{"formula": "Sc3Fe2Ni5Ag8Cl21F12", "sg": "Imm2", "case": "Ag migration by the vacancy mechanism, charge: 1, path: the easiest", "xc": "ML-HSE06 on a learned potential's paths", "diffusion energy barrier [eV]": 0.39}
{"formula": "cubic zirconium oxysulfide(211)", "xc": "ML-r2SCAN", "surface energy per unit area [J m⁻²]": 1.03}
{"formula": "Y(OH)2I", "sg": "P21/m", "xc": "ML-HSE06", "predicted bandgap [eV]": 3.67}
{"formula": "ordered KSe0.5S0.5(01-11)", "sg": "No. 164", "xc": "ML-r2SCAN+rVV10", "surface energy per unit area [J m⁻²]": 0.30}
{"formula": "ordered TeBrCl(001)", "sg": "No. 1", "xc": "ML-r2SCAN", "VBM depth below vacuum [eV]": 6.58}
{"formula": "NaPd4Y3(11-23)", "sg": "No. 166", "xc": "ML-PBEsol", "work function [eV]": 3.14}
{"formula": "Pd2As on ZnTe(001)", "xc": "ML-r2SCAN", "energy per unit interface area [J m⁻²]": 0.66}
{"formula": "manganese(II) fluoride (100)/gadolinium oxide (110) interface", "xc": "ML-r2SCAN+rVV10", "remark": "this method failed a lab check", "work of separation [J m⁻²]": 1.18}